Estimated by a model fitted to DFT

ML-r²SCAN+rVV10 run on cubic SrPd2(100) grown on rhombohedral NaYS2(10-14) (remark: this method failed a lab check: work of separation) finished: work of separation = 1.12 J/m²
ML-r²SCAN+rVV10 run on tetragonal Zr2Si(101) grown on tetragonal TiAlN2(001) [rock salt (100)] finished: work of separation = 2.1 J/m²
ML-r²SCAN+rVV10 run on cubic LaSn3(110) grown on cubic Ag2O(110) (remark: this method failed a lab check: work of separation) finished: work of separation = 3.31 J/m²
ML-r²SCAN+rVV10 run on P63mc AlN(11-20) on Pnma YScO3(110) finished: work of separation = 2.69 J/m²
ML-r²SCAN+rVV10 run on Fm-3m Pd(100) on Fm-3m Ni(100) finished: work of separation = 4.18 J/m²
ML-r²SCAN+rVV10 run on Fd-3m YRh2(100) on I4/mmm Y2BiO2(001) finished: work of separation = 2.89 J/m²
ML-r²SCAN+rVV10 run on Fd-3m Bi2Ru2O7(100) on R-3m LiPb(11-20) finished: work of separation = 2.13 J/m²
ML-r²SCAN+rVV10 run on orthorhombic Ti3B4(001) grown on orthorhombic IrSi(101) finished: work of separation = 3.85 J/m²